Machine-learning estimates, not calculations

Within estimated HSE06, interstitial Cu paired with one C atom in an interstitial position at nearest-neighbour distance in diamond (remark: shallow levels aren't counted) is found to have a 0/-1 ionization level above the VBM of 3.49 eV.
The B-on-Ti substitution directly beside Co at an interstitial site in anatase TiO2 was studied in ML-HSE06 (remark: shallow levels aren't counted), where its +3/+2 level, VBM-referenced equals 0.69 eV.
Within surrogate HSE06, Ge occupying one Zr site adjacent to the Ge-on-Hf substitution in Hf0.5Zr0.5O2 in hafnia's polar orthorhombic form, with Hf and Zr in alternate (001) planes (remark: shallow levels aren't counted) is found to have a E(+1/0) − E_VBM of 0.75 eV.
Within estimated HSE06, a complex of Al on the Mg site and a Ni_i interstitial in rock-salt MgO (remark: shallow levels aren't counted) is found to have a depth of the 0/-1 level below the CBM of 0.09 eV.